Pm-3m RuAl(110) on Pm-3m KHgF3(110) by ML-r2SCAN+rVV10 with HSE06 band edges (remark: this method failed a lab check) → electron barrier 0.16 eV
Fe2Nb2O7 (space group C2/m), at 300 K by ML-r2SCAN+U → isotopically pure lattice thermal conductivity 2.04 W/(m K)
Ag2In2TeS3 (space group C2, #5), Si-on-In substitution (SiIn), Δμ at the growth limit of lowest defect ΔHf by ML-r2SCAN+rVV10 with HSE06 band edges (remark: further charges may be stable) → formation energy with Fermi level in mid gap 0.43 eV
Rb2MgO2 (space group P-1, #2) by ML-DFT-r2SCAN → electronic permittivity by r2SCAN 2.90